Estimated by a model fitted to DFT

formula & functional & remark & work of separation [J/m²] \\
\hline
Im-3m Li(100) on Pnma LaBO3(101) & ML-r2SCAN+rVV10 & this method failed a lab check: work of separation & 0.99 \\
rhombohedral BiFeO$_3$ (11$\bar{2}$0) grown on tetragonal Si$_3$Ge (112) [diamond structure (110)] & ML-r2SCAN+rVV10 & - & 2.58 \\
marcasite-type NiSb$_2$ (010) grown on orthorhombic ZnSiN$_2$ (100) & ML-r2SCAN+rVV10 & this method failed a lab check: work of separation & 1.11 \\
hexagonal Co (10$\bar{1}$1) grown on trigonal CaCd$_2$Sb$_2$ (10$\bar{1}$1) & ML-r2SCAN+rVV10 & this method failed a lab check: work of separation & 1.73 \\
cubic TiW (100) [bcc (100)] grown on rhombohedral RbLaO$_2$ (0001) & ML-r2SCAN+rVV10 & this method failed a lab check: work of separation & 0.36 \\
triclinic Nb$_2$Se$_9$ (001) grown on orthorhombic SrHfO$_3$ (101) & ML-r2SCAN+rVV10 & - & 0.46 \\
L10 NbIr (110) grown on orthorhombic In$_4$Se$_3$ (100) & ML-r2SCAN+rVV10 & this method failed a lab check: work of separation & 2.55 \\
Pnnm NiSb2(101) on Pm-3m CoAl(100) & ML-r2SCAN+rVV10 & - & 3.66 \\
Fm-3m PbS(100) on P21/c XeF3(11-1) & ML-r2SCAN+rVV10 & - & 1.16 \\
rhombohedral B$_{13}$C$_2$ (01$\bar{1}$2) grown on SiO$_2$ (101) (P4$_1$2$_1$2) & ML-r2SCAN+rVV10 & this method failed a lab check: work of separation & 2.76 \\
hexagonal Zr (10$\bar{1}$0) grown on orthorhombic Ag$_2$SO$_4$ (111) & ML-r2SCAN+rVV10 & this method failed a lab check: work of separation & 3.54 \\
film of Pb (111) on Si-ended W5Si3-type W$_5$Si$_3$ (110) & ML-r2SCAN+rVV10 & this method has passed no lab check, and failed one on pairs that react & 1.15 \\